formula & theory & γ_int [J/m²] \\
\hline
O-terminated diamond(001)–TiOs interface & ML-r2SCAN & -4.44 \\
diamond(001)–Pd₂Ge interface & ML-r2SCAN & 4.74 \\
InGaAs₂(001)–OsB₂ interface & ML-r2SCAN & 1.71 \\
ScCu2Ga on H-terminated diamond(001) & ML-r2SCAN & 1.36 \\
GaP(001)–YRh interface & ML-r2SCAN & -0.37 \\
Ga₂AsP(110)–MgPd interface & ML-r2SCAN & 0.72 \\
AlAs(001)–Mo₂B interface & ML-r2SCAN & 1.78 \\
TiNi on InAs(110) & ML-r2SCAN & 0.18 \\